Rough figures, taken from calculations and perturbed at random

| crystal | symmetry | system | method | remark | pairing energy for Fermi level at the host's own trapped hole's level (energy cost of separating the pair) [eV] |
|---|---|---|---|---|---|
| monoclinic hafnium(IV) oxide | P2_1/c, No. 14 | complex of Sc substituting for Hf and Ta substituting for Hf | approximate HSE06 | the host may rearrange around Sc_Hf(+1) | -0.12 |